Values estimated by a neural network for real and hypothetical materials (not first-principles results).

single-layer ZrNCl in contact with Ti(112̄0) | ML-r2SCAN+rVV10 | unrelaxed interfacial cleavage energy 1.60 J/m^2
CaYNi₂As₂ in P3̄m1 | ML-DFT-r2SCAN (remark: without LO-TO splitting) | top zone-centre optical mode 270 cm-1
PbZrO₃ in C2/c | ML-DFT-r2SCAN | CBM effective mass 0.51 m0
glassy Al–Zr–O (33.5 at.% Al, 5.4 at.% Zr and 61.1 at.% O) | ML-r2SCAN+rVV10 (remark: a learned potential made the glass) | mass density ρ_m 3.59 g/cm^3